# Machine-learning estimates for real and hypothetical materials

With ML-r2SCAN, we obtain for Ti6Mn18Pb3Au4O (space group P-6m2) a bulk modulus K of 84 GPa.

Calculations on monoclinic Na2MgZrS4 (space group P2/m) with ML-r2SCAN+rVV10 yield a bulk modulus K of 55 GPa.

Calculations on Gd4TaCo2B3C6 (space group Pnma) with ML-r2SCAN yield a bulk modulus K of 169 GPa.

Calculations on triclinic Y6Zr7AuO25 (space group P1) with ML-r2SCAN yield a bulk modulus K of 169 GPa.

Calculations on tetragonal SrIr4SnP2 (space group P4/mmm) with ML-r2SCAN yield a bulk modulus K of 143 GPa.

With ML-r2SCAN, we obtain for V7Ir (space group I4/mmm) a bulk modulus K of 227 GPa.

With ML-r2SCAN, we obtain for Ir3O (space group Cmmm) a bulk modulus K of 288 GPa.

With ML-r2SCAN, we obtain for orthorhombic Mn12Zn2GaCo15 (space group Pmmm) a bulk modulus K of 183 GPa.

Calculations on NaSb2S2 (space group Immm) with ML-r2SCAN+rVV10 yield a bulk modulus K of 34.8 GPa.

With ML-r2SCAN+rVV10, we obtain for monoclinic (NO)(CO2)(BF4) (space group Cm) a bulk modulus K of 14.7 GPa.

With ML-r2SCAN, we obtain for cubic Ni3Ge3Ga4 (space group Im-3m) a bulk modulus K of 115 GPa.

Calculations on rhombohedral Ca3Ti4N6 (space group R3m) with ML-r2SCAN yield a bulk modulus K of 151 GPa.